MgHfB2O6 (R-3) was studied in ML-HSE06, where its predicted band gap equals 6.96 eV.
The (001) surface of Ba3MgTa2O9 (P-1) was studied in ML-r2SCAN, where its E_surf equals 1.10 J m-2.
Within ML-r2SCAN+rVV10 with HSE06 band edges, C on O's site in Bi3O2S3 (I4/mmm) (remark: further charges may be stable) is found to have a (+1/0) defect level above the top of the valence band of 0.41 eV.
AlGaN2(10-10) contacted by La3Sn7 was studied in ML-r2SCAN with HSE06 band edges (remark: this method failed a lab check), where its barrier height Φ_Bn equals 1.90 eV.
Within ML-r2SCAN+rVV10 with HSE06 band edges, a Gd3NbO7(100)/ZnSe(100) stack (remark: 4f levels left out) is found to have a valence-band offset (film minus the substrate) of -2.28 eV.
amorphous Ti18As21Se61 was studied in ML-r2SCAN with HSE06's shift (remark: a learned potential made the glass; this method failed a lab check), where its predicted Tauc optical gap equals 1.49 eV.
a MgS(100)/GeSb2Te4(0001) stack was studied in ML-r2SCAN+rVV10 with HSE06 band edges, where its valence-band offset (film minus the substrate) equals -1.24 eV.
Sc2Co4Ni6S2O17 (Pna21) was studied in ML-HSE06, on the structure from r2SCAN+U, where its optical dielectric constant equals 4.18.
Within ML-r2SCAN, the (110) surface of V7FeNi21Au3 (I41md) is found to have a work function of 4.79 eV.
Within ML-r2SCAN+rVV10, Zn(0001) on Zr-ended SrZrO3(010) (orthorhombic perovskite structure) (remark: this method failed a lab check) is found to have an interface separation energy of 0.78 J m-2.
Zn0.49Sn0.31In0.2O1.41 glass was studied in ML-r2SCAN (remark: a learned potential made the glass), where its static dielectric constant equals 14.9.
Within ML-r2SCAN with HSE06 band edges, K_Ba in TiBa2O4 (P2_1/c) (in the growth that favours it most) (remark: further charges may be stable) is found to have a formation energy with the Fermi level at midgap of -0.63 eV.
GaCl2 (Pnna) was studied in ML-r2SCAN+rVV10, where its ΔE_f equals -1.21 eV per atom.
monolayer ZrNCl on NiSi2(110) was studied in ML-r2SCAN+rVV10, where its ideal work of separation (unrelaxed) equals 0.28 J m-2.
Within ML-r2SCAN+U, Ni2NbO5 (P2/c) is found to have a hole eff. mass of 3.5 mₑ.
Within ML-r2SCAN with HSE06 band edges, Sb_Si in Si (Fd-3m) (in the growth that favours it most) (remark: further charges may be stable) is found to have a formation energy with the Fermi level at midgap of 0.66 eV.